# Properties predicted by machine learning for real and hypothetical materials

Crystal & Space group & Method & Intrinsic resistivity at 300 K [uOhm cm] \\
\hline
cubic Al9InPd3S3 & Pm-3m, no. 221 & ML-PBEsol + spin-orbit coupling & 39.0 \\
hexagonal Ti4FeGa4O & P63/mmc, no. 194 & ML-r2SCAN & 126 \\
tetragonal FePt6Sn & P4/mmm, no. 123 & ML-r2SCAN & 31.4 \\
LaMn2C2 & Fddd & ML-r2SCAN & 98 \\
Ra3Sr3Sc4Sn7O7 & P3m1 & ML-PBEsol & 33.1 \\
cubic HfAl3C4 & Pm-3m, no. 221 & ML-PBEsol & 16.3 \\
cubic HfNiPtAl & F-43m, no. 216 & ML-PBEsol + spin-orbit coupling & 69 \\
tetragonal MgAg4Zn2Si & P4/mmm, no. 123 & ML-r2SCAN & 10.3 \\
orthorhombic Dy2Ru2Ge3 & Cmcm, no. 63 & ML-r2SCAN & 83 \\
tetragonal La7Bi2N5 & I4/mmm, no. 139 & ML-r2SCAN & 103 \\
tetragonal ErPtSi & P4/m, no. 83 & ML-r2SCAN & 51 \\
monoclinic Pd8Ag2Al & C2/m, no. 12 & ML-r2SCAN & 10.9 \\
orthorhombic TiRhSb3 & Cmmm, no. 65 & ML-PBEsol & 78 \\
hexagonal Ni3CuInAl & P-6m2, no. 187 & ML-r2SCAN & 7.6 \\
monoclinic TiNiPd & C2/m, no. 12 & ML-r2SCAN & 25.7 \\
monoclinic Ce5Pr5Ge3Ir3 & Cm, no. 8 & ML-r2SCAN & 268 \\
ZnGe & Pnma & ML-r2SCAN & 26.2 \\
triclinic Mn4Al2Ga3Co3 & P1, no. 1 & ML-PBEsol & 74 \\
hexagonal Zr5LiNa3 & P63/mcm, no. 193 & ML-PBEsol + spin-orbit coupling & 96 \\
Y5Rh2Te & I4/mcm & ML-r2SCAN & 153 \\
cubic CuPd2Ge & Fm-3m, no. 225 & ML-r2SCAN & 13.5 \\
hexagonal GaNi3Si2 & P63/mmc, no. 194 & ML-r2SCAN & 8.8 \\
V8AlN4 & P63/mmc & ML-PBEsol & 67 \\
monoclinic MgAg8Sn2 & C2/m, no. 12 & ML-PBEsol & 10.6 \\
tetragonal LaZn2Al2 & I4/mmm, no. 139 & ML-PBEsol & 13.4 \\
tetragonal LaCuAu & I4mm, no. 107 & ML-PBEsol & 25.3 \\
triclinic Zr5Ge2Bi2 & P1, no. 1 & ML-r2SCAN & 90 \\
palladosilicide (Pd2Si) & - & ML-r2SCAN & 19.5 \\
Y3Zn3C & Fd-3m & ML-r2SCAN & 176 \\
cubic Ti3FeCo2N & Fd-3m, no. 227 & ML-r2SCAN & 96 \\
Nb6Cr4N10O & R-3m & ML-PBEsol & 90 \\
Sc4CS & Imma & ML-r2SCAN & 57 \\